Estimates, from a fitted model

ML-estimated band gap [electronvolts]:
CsNiBrCl$_2$ | 3.1
Li$_5$SmGaBO$_7$ | 5.5
Rb2CdSnO4 | 3.2
europium cadmium telluride (Eu$_2$CdTe$_4$) | 1.0
lithium niobium tantalum oxide (LiNb$_{0.06}$Ta$_{0.94}$O$_3$) | 4.4
europium scandium silver selenide (EuScAgSe$_3$) | 1.4
trigonal BaZn$_2$Sb$_{1.95}$Ge$_{0.05}$ [#164] | 0.14
Na-Mg-Sn-Al compound Na$_2$MgSn$_{0.8}$Al$_{0.2}$ | 0.47
aluminum indium antimonide (AlIn$_2$Sb$_3$) | 0.80
CdLi2O2 | 3.8
potassium rubidium telluride (K$_{1.88}$Rb$_{0.12}$Te) | 2.4
rubidium yttrium zinc sulfide (RbYZnS$_3$) | 3.3
AlCsGeSe$_4$ | 2.6
Al0.39In0.61P | 2.2
Sr(SbS$_2$)$_2$ | 1.8
scandium aluminum nitride (Sc$_{0.13}$Al$_{0.87}$N) | 5.5
Hg$_{0.44}$Ga$_{0.8}$Sb$_{0.56}$Te$_{0.2}$ | 0.49
ZnP0.99Sb0.01 | 1.3
Sr$_3$Ta$_2$H$_2$O$_9$ | 4.6
LiAl$_{1.9}$In$_{0.1}$AgSe$_4$ | 2.9
Ta$_2$Ti$_{0.1}$V$_{1.9}$PbO$_{11}$ | 2.3
GaAs0.8N0.2 [F-43m] | 1.0
sodium gallium telluride (Na$_3$GaTe$_3$) | 2.1
EuNdO$_2$S | 2.3